We used a machine-learned model to estimate what the named method would give for every value below; these are not calculations or measurements. Some random noise has been added.

The estimated r2SCAN prediction for the interfacial dopant segregation energy of In substituting for Si located at the Si(001)/amorphous Tb2O3 boundary (remark: an idealized interface; a learned potential made the glass) is about 0.1 eV.
Entry for a single Fe interstitial placed at the Pt2Ge-on-Si(001) interface (remark: an idealized interface): estimated r2SCAN dopant segregation energy (best interface site relative to the semiconductor interior, negative if the interface is preferred) = -1.5 eV.
Result for the Zn_i defect in the first coordination shell of the S_Ge substitutional defect in SiGe, ordered as zinc blende (the real alloy is random), estimated HSE06 level, pair dissociation energy (energy needed to split the neutral pair into isolated neutral defects): 1.99 eV.
For the Na interstitial at the interface between VGe2 and Si(110) (remark: an idealized interface), we find the estimated r2SCAN dopant segregation energy (best interface site relative to the semiconductor interior, negative if the interface is preferred) to be -1.9 eV.
Method: estimated HSE06; property: pair dissociation energy (energy needed to split the neutral pair into isolated neutral defects); structure: SiGe (F-43m) containing the Nb-on-Si substitution and the Hf_Ge substitutional defect as nearest neighbours; value: 2.2 eV.
Within estimated HSE06, the neutral-pair binding energy (positive when the pair is more stable than its separate neutral parts) for the H_Se substitutional defect paired with As substituting for Se at nearest-neighbour distance in monolayer MoSe2 comes to 0.7 eV.
For Fe(110) on monoclinic tungsten trioxide-type WO3(001) with a sheet density of 9.2e14 N atoms per cm² trapped beneath the film (remark: this method failed a lab check: a work of adhesion's change between two substrates), the impurity-modified work of separation at the estimated r2SCAN+rVV10 level of theory is 0.74 J/m2.
Within the estimated r2SCAN approximation, the interfacial work of separation (both surfaces relaxed, impurity retained by the one that binds it more strongly) for the Sr(001)/Ti-ended TiB2(0001) (aluminium diboride structure) junction incorporating C at a dose of 4.5e14 cm^-2 (remark: not checked against measurements) takes the value 2.1 J/m².
The entry for one Cu atom in place of a host Ge atom and a substitutional Bi atom on neighbouring sites in Ge (remark: all defects neutral) records the estimated HSE06 pairwise binding energy as about 1.30 eV.
Based on estimated HSE06, the pairing energy (isolated neutral defects minus neutral pair, positive if bound) for the Hf vacancy immediately neighbouring a single S atom replacing O in HfSiO4 (I41/amd) is estimated at about 5.29 eV.
Estimated HSE06 | the first-neighbour pair formed by the Fe_La substitutional defect and the Pd interstitial in hexagonal La2O3 | binding energy (neutral pair relative to its separate neutral parts, positive if bound) | 2.4 eV
With the estimated HSE06 functional, the association energy (energy released on pairing, with all species neutral) for crystalline InGaZnO4, with Ga and Zn ordered in rows with the Te_O substitutional defect sitting right next to one Ba atom in place of a host Zn atom works out to about -0.17 eV.
The estimated r2SCAN functional places the work of separation after relaxation for W(110) in contact with SiO2(0001) (quartz structure) across an interface containing 3.6e14 atoms/cm² of Cl (remark: not checked against measurements) at about 0.10 J/m².
